Estimated by a model fitted to DFT

ML-HSE06 gives the Ca-on-La substitution and C at a site normally held by O side by side in rhombohedral LaAlO3 (remark: shallow levels aren't counted) an energy of the +1/-1 transition above the valence band top of 2.93 eV. ML-predicted HSE06 predicts that interstitial Be next to interstitial C in diamond cubic Si (Fd-3m) has a binding energy of the complex formed via Be_i(0) + C_i(0) → Be_i–C_i(0) of 2.11 eV. estimated r2SCAN gives S_i, q = -2 in SiC (P63mc) (4H) a kinetic barrier to long-range diffusion of 1.49 eV. estimated r2SCAN gives the +1 state of the Pd interstitial in bulk hexagonal BN a hopping barrier for long-range diffusion of 0.24 eV. ML-predicted HSE06 predicts that Ca substituting for Ge next to a F atom at an interstitial site in germanium has a neutral binding energy of 1.19 eV. ML-estimated HSE06 predicts that Ca on the Ti sublattice adjacent to an interstitial N atom in anatase TiO2 has a binding energy (attraction positive) for Ca_Ti(-2) + N_i(+2) → Ca_Ti–N_i(0) of 0.75 eV. estimated HSE06 gives interstitially diffusing Re carrying total charge 0 in Y3Al5O12 (Ia-3d) (garnet) a migration energy of 1.17 eV. surrogate r2SCAN gives the P_Ir–V_Ir complex in fcc Ir a migration energy of 1.64 eV. surrogate HSE06 predicts that substitutional Zr on the Hf site adjacent to substitutional Zr on the Hf site in HfSiO4 (I41/amd) has a binding energy in the neutral charge state of -0.02 eV. estimated HSE06 gives Al on Zr's site next to interstitial Li in monoclinic ZrO2 (P21/c) an energy gain upon Al_Zr(-1) + Li_i(+1) → Al_Zr–Li_i(0) of 1 eV. surrogate HSE06 gives a zinc atom occupying a beryllium site beside fluorine in place of one oxygen atom in wurtzite BeO (P63mc) (remark: shallow levels aren't counted) a location of ε(+2/+1) above the valence band edge of 0.35 eV. ML-estimated r2SCAN gives S on O moving with a neighbouring V_O, q = 0 in rutile GeO2 a migration barrier of 3.63 eV. ML-HSE06 predicts that a Ni_i interstitial beside In at a Ga site in wurtzite GaN (P63mc) has a binding energy (positive if they attract) (In_Ga(0) + Ni_i(+1) → In_Ga–Ni_i(+1)) of 0.05 eV. ML-estimated r2SCAN gives interstitial Mn diffusion in In2O3 (Ia-3) (bixbyite, charge +4) a migration enthalpy of 1.45 eV. surrogate HSE06 gives Cr interstitial in charge state 0 in BAs (zinc-blende) a migration barrier of 2.28 eV. estimated HSE06 predicts that arsenic substituting for gallium paired with nickel at a gallium site in monoclinic Ga2O3 has a binding energy (attraction positive) for As_Ga(+2) + Ni_Ga(-1) → As_Ga–Ni_Ga(+1) of 0.89 eV. ML-HSE06 gives a Nb_Hf substitution next to a Hf interstitial in monoclinic HfO2 a binding energy for E_F pinned at mid-gap of -0.5 eV. estimated HSE06 gives the N_O substitutional defect directly beside one Ba atom in place of a host Sn atom in romarchite (SnO) (remark: shallow levels aren't counted) an energy of the 0/-1 transition above the valence band top of 0.31 eV. ML-estimated r2SCAN predicts that the interstitial Se atom in the 0 charge state in InGaZnO4 (ordered crystalline) has a migration enthalpy of 0.72 eV. ML-estimated HSE06 gives P in place of one O atom next to substitutional Sr on the Y sublattice in cubic Y2O3 (Ia-3) a binding energy (positive if they attract) (P_O(+3) + Sr_Y(-1) → P_O–Sr_Y(+2)) of 1.33 eV. ML-predicted HSE06 gives the first-neighbour pair formed by Mg substituting for Ga and the P vacancy in zinc-blende GaP (remark: shallow levels aren't counted) an energy of the 0/-1 transition above the valence band top of 1.49 eV. ML-predicted HSE06 gives As replacing an In atom next to Mg replacing an In atom in zinc-blende InP an energy gain upon As_In(+1) + Mg_In(-1) → As_In–Mg_In(0) of 0.35 eV. surrogate HSE06 gives the C_O-Co_i complex in hexagonal La2O3 a binding energy (positive if they attract) (C_O(+6) + Co_i(+2) → C_O–Co_i(+8)) of -1.48 eV. estimated HSE06 gives substitutional C on the O site with a vacant Si site as its nearest neighbour in α-quartz SiO2 a binding energy of the 0 complex of 6.77 eV. estimated HSE06 gives a complex of a carbon atom occupying a silicon site and an iron interstitial in Si2N2O (Cmc21) (remark: shallow levels aren't counted) an energy of the -1/-2 transition below the conduction band bottom of 0.94 eV. ML-predicted HSE06 gives Ti on Al's site next to interstitial Li in wurtzite AlN (remark: shallow levels aren't counted) a transition level for 0/-1 relative to the VBM of 5.52 eV. surrogate HSE06 gives a nearest-neighbor pair of a Fe_i interstitial and an Y atom occupying an Al site in sapphire (Al2O3) a defect-pair binding energy for Y_Al(0) + Fe_i(0) → Y_Al–Fe_i(0) of 0.38 eV. surrogate r2SCAN gives the -5 state of substitutional Na on the Y sublattice diffusing with a Y vacancy in YOF (rhombohedral) a migration barrier of 2.55 eV. surrogate HSE06 predicts that a nearest-neighbor pair of an extra, interstitial H atom and an Al atom occupying a Ga site in zinc-blende GaAs has a binding energy (positive if they attract) (between neutral defects) of 0.08 eV. estimated HSE06 gives the first-neighbour pair formed by Sc at a site normally held by Cu and substitutional C on the O site in cuprite Cu2O a binding energy (positive if they attract) (C_O(-1) + Sc_Cu(+2) → C_O–Sc_Cu(+1)) of 1.62 eV. ML-predicted HSE06 gives the C_O substitutional defect paired with a single Li interstitial at nearest-neighbour distance in wurtzite ZnO (P63mc) a binding energy (positive if they attract) (C_O(0) + Li_i(+1) → C_O–Li_i(+1)) of 0.2 eV. estimated HSE06 gives substitutional N on the As sublattice diffusing with a As vacancy [-3] in AlAs (zinc-blende) a migration barrier of 2.74 eV.